Task: estimate the ML-r²SCAN result for Y5Sb3P (0001) (P6_3/mcm).
Answer: surface energy σ 1.00 J/m²

Q: What does ML-HSE give for Ca4VO5 (P-1)?
A: The optical permittivity ε_opt is 3.69.

Q: What does ML-r²SCAN+rVV10 give for ScCu2Te2 (100) (Pnma) (from the bulk band edges)?
A: The ionization potential (IP) is 4.56 eV.

Q: What does ML-r²SCAN give for the (01-1) surface of Ca4LaBiNb2O12 (P1)?
A: The surface energy σ is 1.08 J/m².

Q: What does ML-r²SCAN give for V/P site exchange in V4FeB2P2 (P-3m1) (charge: 0)?
A: The energy cost of swapping two nearby atoms is 3.66 eV.

Q: What does ML-r²SCAN+rVV10 with HSE06 band edges give for trigonal Ti2O(0001)/rhombohedral LaAlO3(10-14) (remark: this method failed a lab check)?
A: The φBn is 0.91 eV.

Q: What does ML-r²SCAN give for a dilute Sc solute in Ir (Fm-3m)?
A: The ΔH_sol (elemental solute reference) is -2.41 eV.

Q: What does ML-r²SCAN+rVV10 give for GdFCl (10-10) (P6_3mc)?
A: The surface energy σ is 0.53 J/m².

Task: estimate the ML-r²SCAN result for CuThNO (R-3m).
Answer: shear modulus 51 GPa

Q: What does ML-r²SCAN give for V2C/ZnO(000-1)?
A: The energy per unit interface area is -1.32 J/m².

Task: estimate the ML-r²SCAN result for the dilute limit of Sb doping in bcc Re.
Answer: ΔH_sol (elemental solute reference) 1.38 eV

Q: What does ML-r²SCAN+rVV10 give for YCu3Al2O6 (10-1) (C2/m) (from the bulk band edges)?
A: The ionization potential (IP) is 4.57 eV.

Task: estimate the ML-HSE result for RbNaPtF6 (P312).
Answer: predicted band gap 5.14 eV

Q: What does ML-r²SCAN give for GaAl2BO6 (Pna2_1)?
A: The formation enthalpy is -2.81 eV/atom.

Q: What does ML-r²SCAN+rVV10 give for ordered MgTe0.5Se0.5 (10-17) (R3m)?
A: The surface energy σ is 0.58 J/m².

Task: estimate the ML-r²SCAN+rVV10 with HSE06 band edges result for the Ag(111)/PdS2 monolayer contact (remark: this method failed a lab check).
Answer: φBn 0.44 eV

Q: What does ML-r²SCAN+rVV10 give for glassy zinc indium oxide (In/(Zn+In) = 0.42) (remark: a learned potential made the glass)?
A: The Young's modulus (Y) is 99 GPa.

Task: estimate the ML-r²SCAN+rVV10 with HSE06 band edges result for a film of cubic CsH(100) on tetragonal SnO2(101).
Answer: valence band offset Ev(film) − Ev(substrate) 2.49 eV

Task: estimate the ML-r²SCAN result for glassy W0.73Mg0.27O2.46 (remark: a learned potential made the glass).
Answer: DC dielectric constant 9.6

Q: What does ML-HSE06 + spin-orbit coupling give for In0.125Al0.1875Ga0.6875As/In0.25Al0.625Ga0.125As0.375Sb0.625 on InP(001) (remark: this method failed a lab check)?
A: The valence band offset Ev(first layer) − Ev(second layer) is -0.33 eV.

Q: What does ML-r²SCAN+rVV10 give for the Mo(110)/α-In2Se3 monolayer (tetrahedral In down) contact?
A: The unrelaxed separation energy per unit area is 5.17 J/m².

Q: What does ML-r²SCAN+rVV10 give for glassy Se0.41Sn0.3Ag0.29 (remark: a learned potential made the glass)?
A: The formation energy per atom (E_form) is -0.16 eV/atom.

Task: estimate the ML-r²SCAN+rVV10 result for MgBe7O8 (Pnma).
Answer: formation enthalpy -2.97 eV/atom

Q: What does ML-HSE give for CsNa2TaS4 (P-6)?
A: The optical permittivity ε_opt is 3.42.